Machine-learning estimates, not calculations

When the +1 state of La on the Si site paired with a Si vacancy in SiC (4H) is calculated with estimated r2SCAN, the rate-limiting migration barrier is 5.75 eV. We ran estimated HSE06 on Cl on O's site next to Ge on Al's site in α-Al2O3 (R-3c) and found that its binding energy for Cl_O(-1) + Ge_Al(-1) → Cl_O–Ge_Al(-2) is 2.17 eV. When a complex of Ni on the Al site and Sn replacing a La atom in rhombohedral perovskite LaAlO3 is calculated with ML-HSE06 (remark: shallow levels aren't counted), the thermodynamic charge transition level (+3/+2) from the valence band is 0.16 eV. We ran ML-estimated HSE06 on the 1NN complex of Al substituting for In with one Be atom in place of a host In atom in bixbyite In2O3 (Ia-3) and found that its binding energy, neutral complex from neutral partners is 0.15 eV. When the nearest-neighbour pair of Hf occupying one Ga site and the As vacancy in zinc-blende GaAs is calculated with ML-HSE06, the neutral-state association energy is 1.59 eV. We ran surrogate HSE06 on Mo on Si's site next to interstitial Mn in orthorhombic Si2N2O (remark: shallow levels aren't counted) and found that its position of the +4/+3 level above the VBM is 0.3 eV. When a complex of As at a Si site and a Zn_Si substitution in SiGe, ordered as zinc blende (the real alloy is random) is calculated with ML-HSE06 (remark: shallow levels aren't counted), the ε(0/-1) − E_V is 0.12 eV. When one Hf atom in place of a host Si atom paired with B on the Si sublattice at nearest-neighbour distance in α-quartz SiO2 is calculated with ML-predicted HSE06, the Fermi-level-dependent binding energy at the valence band's top is 0.59 eV. When a complex of an Al_B substitution and Ta replacing a B atom in h-BN is calculated with ML-estimated HSE06, the binding energy with the Fermi level at the conduction band's bottom is 0.5 eV. We ran estimated HSE06 on the nearest-neighbour pair of S on the O sublattice and an extra O atom between lattice sites in β-Ga2O3 (remark: shallow levels aren't counted) and found that its ε(+2/0) above the valence band maximum is 2.34 eV. We ran estimated HSE06 on Cl on O's site next to interstitial F in rutile SnO2 and found that its binding energy (positive if they attract) (Cl_O(+2) + F_i(+1) → Cl_O–F_i(+3)) is 0.6 eV. We ran estimated HSE06 on a nearest-neighbor pair of a N atom at an interstitial site and C in place of one N atom in wurtzite AlN (P63mc) and found that its binding energy of the -1 complex is 0.85 eV. When the Ga vacancy paired with an O interstitial in zinc-blende GaSb (F-43m) is calculated with estimated HSE06, the pair binding energy for a Fermi level at the valence band's top is 0.63 eV. We ran ML-predicted HSE06 on a single Ag atom replacing Zn next to a single Hf atom replacing Zn in wurtzite ZnO (remark: shallow levels aren't counted) and found that its transition level below conduction band (+2/+1) is 2.2 eV. When the K_Hf-Mg_Hf complex in polar orthorhombic HfO2 is calculated with ML-HSE06 (remark: shallow levels aren't counted), the transition level above valence band (-3/-5) is 2.45 eV. When the P_Si-Zr_Si complex in β-Si3N4 is calculated with ML-HSE06, the association energy for P_Si(-1) + Zr_Si(0) → P_Si–Zr_Si(-1) is 1.01 eV.